Estimates, from a fitted model

ML-estimated band gap [eV]
In5Te6: 0.36
Al₄CI₆O: 3.2
Cs₂AgBi₀.₃₁Sb₀.₆₉Br₆: 2.1
Mo₂AgScO₈: 2.8
Ga₁.₁₅Sb₀.₈₅Te₀.₁₅: 0.70
rhombohedral Ce₁₅B₈N₂₄.₈₅O₀.₁₅ (R3̄c, #167): 3.6
orthorhombic La₂KHO₃ (Immm, #71): 4.2
Nb₂Rb₂Se₁₁Zn: 1.5
In₂Se₁.₇₂S₁.₂₈: 1.9
CdAl₀.₈In₇.₂Te₁₃: 1.1
monoclinic Rb₂S₄Zn₃ (C2/c, #15): 3.8
Bi0.08Sb1.92Te3: 0.23
Cu2NiI6: 1.1
Sc₅NaSe₈: 1.5
NaAg2H3O3: 2.9
Ba₁.₅Sr₀.₅Ge: 0.66